ErWC2 (Pnma)
functional: ML-r2SCAN meta-GGA
absorption cross section per particle volume (C_abs/V) for a small sphere immersed in water, 400 to 700 nm: 14 μm²/μm³